Machine-learning estimates for known or invented materials (not simulated directly).

Ba2AuP3 (space group P21/c) was studied in ML-r²SCAN+rVV10, where its predicted Eg^dir (with SOC) equals 0.59 eV. KTl(SH)2 (space group I4/m) was studied in ML-r²SCAN+rVV10 shifted to the HSE06 gap, where its ideal solar cell efficiency for a 0.5 μm thick absorber with direct absorption only equals 3.9 %. Within ML-r2SCAN, trigonal CoMn3Be5 (space group No. 162) is found to have a magnetic energy difference ΔE = E_other − EFM (lowest-energy other order) of 2 meV per magnetic atom. Within ML-r2SCAN, SrMg4Au2 (space group P42/mnm) is found to have an interband ε2 at 1 eV of 41.9. Within ML-r2SCAN, tetragonal Ba7YSi8Ni7Sn7Pd3 (space group No. 139) is found to have a minimum unscreened ħω_p over polarizations of 1.12 eV. tetragonal Re(NH3)4(NO)Cl3 (space group No. 107) was studied in ML-r²SCAN+rVV10, where its mdh* equals 14.0 mₑ. The (10-11) surface plane of rhombohedral Dy2FeAlO6 (space group No. 148) was studied in ML-r²SCAN+U, where its direction-averaged surface stress (tensile positive) equals 0.08 N/m. Within ML-r2SCAN, the (10-110) surface of Sr2CaB6O12 (space group R-3c) is found to have a direction-averaged surface stress (tensile positive) of 0.33 N/m. rhombohedral TlBiO2 (space group No. 166) was studied in ML-r²SCAN+rVV10, where its predicted band gap volume deformation potential equals 4.14 eV. Within ML-r²SCAN+U shifted to the HSE06 gap, tetragonal CsBa2Cr2F11 (space group No. 139) is found to have an index of refraction n for 589 nm light of 1.51. orthorhombic Zn7In12Sn (space group No. 63) was studied in ML-r2SCAN, where its atomic volume equals 22.7 Å3/atom. a film of trigonal Te(10-10) on cubic RbI(100) was studied in ML-r²SCAN+rVV10 with HSE06 band edges, where its barrier height for electrons going from the substrate to the film equals -2.64 eV. Within ML-r²SCAN+rVV10, orthorhombic K2EuMgSb2 (space group No. 26) is found to have an isochoric specific heat capacity (298 K) of 0.289 J/(g K). Within ML-r²SCAN+rVV10, hexagonal PbS2 (space group No. 186) is found to have a mdh* of 4.7 mₑ. triclinic Mg2CdFe6O12 (space group No. 2) was studied in ML-r²SCAN+U, where its predicted direct band gap deformation potential ∂Eg,dir/∂ln V equals 1.36 eV. Within ML-HSE06, the (01-12) surface plane of rhombohedral AgSnF6 (space group No. 148) (from the bulk band edges) is found to have an EA of 7.59 eV.